| Formula | Symmetry | Case | Theory | Remark | Result |
|---|---|---|---|---|---|
| Cr3Si on a F-terminated diamond(110) substrate | - | - | ML-DFT (r2SCAN) | - | interface energy -2.12 J/m² |
| monoclinic Sn2Ge2SeS3 | Pm | - | ML-DD-r²SCANH with spin-orbit coupling | - | predicted band gap 1.16 eV |
| orthorhombic KNbO3(010) on cubic AlSb(110) | - | - | ML-r²SCAN+rVV10 with HSE06 band edges | - | valence offset (film less substrate) -3.40 eV |
| orthorhombic MgCaSrSbP | Cmc21 | - | ML-r²SCAN+rVV10 | - | bulk modulus 44.0 GPa |
| amorphous Al61Y29Si10 oxynitride with 50% N | - | - | ML-DFT (r2SCAN) | a learned potential made the glass | static dielectric constant 12.9 |
| monoclinic scandium disilicate | P21/c | (010) facet | ML-DFT (r2SCAN) | - | ionization energy 7.60 eV |
| cubic Au2Mo3N | P4132 | neutral N vacancy (V(N)), N-rich growth conditions | ML-DFT (r2SCAN) | - | formation energy 2.22 eV |
| U7NiMo7Se3O51 | P21/c | - | ML-r²SCAN+U | - | static dielectric constant 9.7 |
| cubic Sc2ZnO4 | Fd-3m | - | ML-DFT (r2SCAN) | - | mean linear thermal expansion at 300 K 7.3 ppm/K |
| monoclinic Sn2In2O5 | C2/c | (010) facet | ML-DFT (r2SCAN) | - | adsorption energy of CH3 by r2SCAN 0.84 eV |
| hexagonal GaFeY3S7 | P63 | - | ML-hybrid DFT (HSE06) | - | predicted band gap 2.45 eV |
| tetragonal Rh2MnW | P4/mmm | neutral Rh vacancy (V(Rh)), Rh-rich growth conditions | ML-DFT (r2SCAN) | - | formation energy 2.95 eV |
| TiNb | Cmmm | Nb and Ti on each other's sites, charge: 0 | ML-DFT (r2SCAN) | - | energy to exchange two nearby atoms 0.11 eV |
| monoclinic Pd2In3HfLiO2 | P21/c | - | ML-DFT (r2SCAN) | - | formation energy -1.41 eV/atom |
| monoclinic Pu3Ni2O8 | C2/c | - | ML-DFT (r2SCAN) | - | mean electron effective mass 8.8 m_e |
| Sc6AgGa5 | Cmmm | - | ML-DFT (r2SCAN) | - | plasma frequency 2.82 eV |